ML estimates (not first-principles results)

When Zr2Pt2Sn in P4/mbm, #127 is calculated with ML-r²SCAN, the bulk modulus is 158 GPa.
We ran ML-r2SCAN+rVV10 on Na2Ag5Au2F13 in R3m, #160 and found that its bulk modulus is 55 GPa.
We ran ML-r²SCAN on La2SmIn12 in Cmcm, #63 and found that its bulk modulus is 54 GPa.
When Sc4PtIn3 in P4/mmm, #123 is calculated with ML-r²SCAN, the bulk modulus is 83 GPa.